ML-r²SCAN with HSE06 band edges gives an In-on-N antisite (InN) in trigonal InGaN2 [P3m1] (remark: further charges may be stable) an E(0/−1) - E_VBM of 1.6 eV.
ML-r²SCAN+rVV10 predicts that the orthorhombic Ba3InAsP2(101) surface [Cmce] has a valence band maximum below the vacuum level of 3.0 eV.
ML-hybrid DFT (HSE06) gives monoclinic BeAlBO4 [C2] an ε_inf of 2.8.
ML-r²SCAN+rVV10 predicts that KTi6Cu2SnTe5 [P2/m] has a bulk modulus B_0 of 41 GPa.
ML-r²SCAN+rVV10 gives amorphous Y78Hf15Si7 oxide (remark: a learned potential made the glass) a formation energy E_f of -3.8 eV per atom.
ML-DFT (r2SCAN) gives cubic Gd3NbNiP4 [Fm-3m] (remark: without LO-TO splitting) a highest Γ-point phonon frequency of 344 cm⁻¹.
ML-r²SCAN+U and HSE06 predicts that BaCu3O4 [Cmmm] has an ε_s of 10.
ML-r²SCAN+rVV10 predicts that the (11-20) surface of Cs4BaBr6 [R-3c] has a valence band maximum below the vacuum level of 6.0 eV.
ML-DFT (r2SCAN) predicts that the (100) surface of Mn11Ti3N14 [C2] has a surface energy per unit area of 1.2 J m⁻².
ML-r²SCAN with HSE06's shift gives amorphous Hf53Ni47 oxide (remark: a learned potential made the glass; this method failed a lab check) an estimated Tauc band gap of 4.6 eV.
ML-r²SCAN with HSE06 band edges predicts that an I atom occupying an O lattice site (IO) in orthorhombic MgSeO4 [Cmcm] (remark: further charges may be stable) has an E(+1/0) - E_VBM of 3.0 eV.
ML-PBEsol+U predicts that monoclinic Ag5Mn2F12 [C2/m] has an ε_inf of 3.9.